Estimated by a model fitted to DFT

crystal  case  functional  result
germanium  K_i with charge +1  estimated r2SCAN  migration barrier 1.29 eV
ZrO2  As_O–V_O pair in charge state +1, tetragonal  ML-r2SCAN  migration barrier 2.21 eV
SiC  +1 state of In on interstitial sites, 4H  ML-predicted r2SCAN  long-range migration barrier 2.13 eV
α-Al2O3  +1 state of the N interstitial  surrogate r2SCAN  kinetic barrier to long-range diffusion 2.52 eV